Machine-learning estimates, not calculations

When the P-Li pair (P_N–Li_Al) in wurtzite AlN is calculated with ML-estimated HSE06, the complex binding energy (Li_Al^{×} + P_N^{••} ⇌ (Li_Al–P_N)^{••}, energy cost of separating the pair) is 4.45 eV.
When the O-Be pair (O_i–Be_Hf) in m-HfO2 is calculated with ML-predicted HSE06, the complex binding energy (Be_Hf′ + O_i^{×} ⇌ (Be_Hf–O_i)′, energy cost of separating the pair) is 1.49 eV.
When the Nb-Mg pair (Nb_Ti–Mg_Ti) in rutile (TiO2) is calculated with ML-predicted HSE06, the complex binding energy (Mg_Ti^{×} + Nb_Ti^{•} ⇌ (Mg_Ti–Nb_Ti)^{•}, energy cost of separating the pair) is 0.14 eV.
When the Be-Mg pair (Be_i–Mg_Si) in α-quartz SiO2 (P3_221, trigonal) is calculated with ML-estimated HSE06, the complex binding energy (Mg_Si′′ + Be_i^{•} ⇌ (Mg_Si–Be_i)′, energy cost of separating the pair) is 3.2 eV.
When the N-B pair (N_i–B_C) in 4H-SiC is calculated with ML-HSE06, the complex binding energy (Fermi level in the middle of the gap, energy cost of separating the pair) is 1.24 eV.
We ran ML-HSE06 on the Zr-As pair (Zr_Sn–As_O) in α-SnO (P4/nmm, tetragonal) and found that its complex binding energy (As_O′ + Zr_Sn^{×} + h⁺ ⇌ (As_O–Zr_Sn)^{×}, energy cost of separating the pair) is 0.31 eV.
We ran surrogate HSE06 on the Co-Mg pair (Co_i–Mg_Ga) in zinc blende GaAs (F-43m, cubic) and found that its complex binding energy (Mg_Ga′ + Co_i^{•} ⇌ (Mg_Ga–Co_i)^{×}, energy cost of separating the pair) is 0.47 eV.
We ran estimated HSE06 on Zn on Mo's site next to interstitial F in 2H-MoS2 (P63/mmc) and found that its complex binding energy (neutral defects, energy cost of separating the pair) is 0.6 eV.